Formula	Symmetry	Theory	Hole mass [m_e]
GaMgNOF6	No. 46	ML-r2SCAN	19.5
ScBO3	No. 148	ML-r2SCAN+rVV10	2.67
C2H3InO5	No. 122	ML-r2SCAN+rVV10	6.5
Na3POS3	No. 2	ML-r2SCAN	4.0
SrBa2As6F36	No. 8	ML-r2SCAN+rVV10	30.0
Sc4Sr2RaSe9	No. 164	ML-r2SCAN+rVV10	0.59
Pb4Y3BiO14	R-3m	ML-r2SCAN	1.87
TlYSmCl7	No. 63	ML-r2SCAN+rVV10	2.01
CeAgNa2Cl8	No. 2	ML-r2SCAN+rVV10	7.0
AuBiSrTe3	No. 11	ML-r2SCAN+rVV10	0.66
Al2Ge2O7	P2/m	ML-r2SCAN	3.9
Rh7Sr7Rb8KCl44	No. 21	ML-r2SCAN+rVV10	19.2
Ga2Cd3S6	No. 43	ML-r2SCAN	1.44
SnCuGd3S7	No. 2	ML-r2SCAN	1.73
CsHg2(SO3)Cl3	Cmc21	ML-r2SCAN+rVV10	4.2
C14H11KO4	No. 15	ML-r2SCAN+rVV10	10.9